Estimated by a model fitted to DFT

## tetragonal Ta3B2(110) grown on orthorhombic CaCl2(110)
ML-predicted r2SCAN+rVV10 results
remark: this method failed a lab check: work of separation
interfacial work of separation: 1 J m-2

## D03 Fe3Si(111) grown on benitoite-type BaTiSi3O9(0001)
ML-predicted r2SCAN+rVV10 results
remark: this method failed a lab check: work of separation
interfacial work of separation: 1.8 J m-2

## Pm-3m ScPt3(110) on Pm-3m BaMoO3(100)
ML-predicted r2SCAN+rVV10 results
interfacial work of separation: 2.3 J m-2

## tetragonal WB(112) grown on fcc Al(100)
ML-predicted r2SCAN+rVV10 results
interfacial work of separation: 3.1 J m-2

## tetragonal AlInAs2(001) [zincblende (100)] grown on trigonal SrZn2As2(10-11)
ML-predicted r2SCAN+rVV10 results
interfacial work of separation: 0.8 J m-2

## orthorhombic Ru2Si(001) grown on tetragonal Si3Ge(112) [diamond structure (110)]
ML-predicted r2SCAN+rVV10 results
remark: this method failed a lab check: work of separation
interfacial work of separation: 3.8 J m-2

## Im-3m W(110) on I41/a SrMoO4(101)
ML-predicted r2SCAN+rVV10 results
remark: this method failed a lab check: work of separation
interfacial work of separation: 0.8 J m-2

## tetragonal Nb21S8(100) grown on AuCu3-type TmIn3(100)
ML-predicted r2SCAN+rVV10 results
interfacial work of separation: 2.4 J m-2

## cubic GaP(111)B grown on cubic ZnS(111)A
ML-predicted r2SCAN+rVV10 results
interfacial work of separation: 2.3 J m-2

## orthorhombic Pd2B(010) grown on hexagonal Ho(10-11)
ML-predicted r2SCAN+rVV10 results
interfacial work of separation: 3.9 J m-2

## tetragonal MgH2(110) grown on orthorhombic TlI(010)
ML-predicted r2SCAN+rVV10 results
interfacial work of separation: 0.3 J m-2

## hexagonal LaGa2(0001) grown on trigonal MgBr2(0001)
ML-predicted r2SCAN+rVV10 results
remark: this method failed a lab check: work of separation
interfacial work of separation: 0.6 J m-2